# Neural-network predictions for real and hypothetical materials (not simulated directly)

In0.375Ga0.625As/In0.5625Al0.4375As heterojunction, (001) orientation, at the in-plane lattice constant of GaAs0.6875Sb0.3125
functional: ML-HSE06 with spin–orbit coupling
remark: this method failed a lab check
barrier height for electrons going from In0.375Ga0.625As to In0.5625Al0.4375As: 0.40 eV

MgS/ZnS0.4375Se0.5625 on GaAs(110)
functional: ML-HSE06 with spin–orbit coupling
remark: this method failed a lab check
barrier height for electrons going from MgS to ZnS0.4375Se0.5625: -0.67 eV

Si0.6875Ge0.21875Sn0.09375/Si0.875Ge0.125 on Si0.375Ge0.625(001)
functional: ML-HSE06 with spin–orbit coupling
remark: this method failed a lab check
barrier height for electrons going from Si0.6875Ge0.21875Sn0.09375 to Si0.875Ge0.125: -0.29 eV

GaAs/In0.3125Al0.6875P heterojunction, (110) orientation, at the in-plane lattice constant of Ge
functional: ML-HSE06 with spin–orbit coupling
remark: this method failed a lab check
barrier height for electrons going from GaAs to In0.3125Al0.6875P: 0.05 eV

GaAs/Zn0.875Cd0.125Se heterojunction, (001) orientation, at the in-plane lattice constant of In0.75Al0.25P
functional: ML-HSE06 with spin–orbit coupling
remark: this method failed a lab check
barrier height for electrons going from GaAs to Zn0.875Cd0.125Se: 0.15 eV

In0.25Ga0.75As0.6875Sb0.3125/In0.125Al0.1875Ga0.6875As heterojunction, (001) orientation, at the in-plane lattice constant of Al0.0625Ga0.9375As
functional: ML-HSE06 with spin–orbit coupling
remark: this method failed a lab check
barrier height for electrons going from In0.25Ga0.75As0.6875Sb0.3125 to In0.125Al0.1875Ga0.6875As: 0.14 eV

In0.0625Ga0.9375As/In0.25Al0.75As heterojunction, (001) orientation, at the in-plane lattice constant of AlAs
functional: ML-HSE06 with spin–orbit coupling
remark: this method failed a lab check
barrier height for electrons going from In0.0625Ga0.9375As to In0.25Al0.75As: 0.30 eV

GaAs/In0.3125Ga0.6875As0.1875P0.8125 on AlAs0.8125P0.1875(110)
functional: ML-HSE06 with spin–orbit coupling
remark: this method failed a lab check
barrier height for electrons going from GaAs to In0.3125Ga0.6875As0.1875P0.8125: 0.13 eV

CdS/Si0.25Ge0.75 heterojunction, (001) orientation, at the in-plane lattice constant of Si0.25Ge0.75
functional: ML-HSE06 with spin–orbit coupling
remark: this method failed a lab check
barrier height for electrons going from CdS to Si0.25Ge0.75: 0.58 eV

Al0.625Ga0.375As/In0.25Al0.75P heterojunction, (110) orientation, at the in-plane lattice constant of In0.27Ga0.73As
functional: ML-HSE06 with spin–orbit coupling
remark: this method failed a lab check
barrier height for electrons going from Al0.625Ga0.375As to In0.25Al0.75P: -0.28 eV

Cd0.4375Mg0.5625S0.4375Te0.5625/Hg0.5Cd0.375Mg0.125S0.5625Te0.4375 on ZnTe(001)
functional: ML-HSE06 with spin–orbit coupling
remark: this method failed a lab check
barrier height for electrons going from Cd0.4375Mg0.5625S0.4375Te0.5625 to Hg0.5Cd0.375Mg0.125S0.5625Te0.4375: -1.09 eV

In0.3125Al0.3125Ga0.375As0.625Sb0.375/AlAs0.625Sb0.375 heterojunction, (001) orientation, at the in-plane lattice constant of GaSb
functional: ML-HSE06 with spin–orbit coupling
remark: this method failed a lab check
barrier height for electrons going from In0.3125Al0.3125Ga0.375As0.625Sb0.375 to AlAs0.625Sb0.375: 0.36 eV